Estimates, from a fitted model

Bear in mind that O₀.₀₄Te₀.₉₆ has an ML-estimated coefficient of thermal expansion of 26 10⁻⁶/K.
- Rb2Fe2S3O12: ML-estimated atomic volume Ω ~ 14.4 Å³
material=HgAlAgSe₃, property=ML-estimated band gap, value=1.50 eV
The standard ML-estimated Debye characteristic temperature of BaAg₂GeS₂Se₂ is 200 kelvin.